- monoclinic C7HClCsNTe4 (space group P21/c): ML-r²SCAN+rVV10 electron effective mass m* 1.5 mₑ
- orthorhombic ordered RuSn0.5Ge0.5 (space group Pmmn): ML-HSE predicted band gap 0.0 eV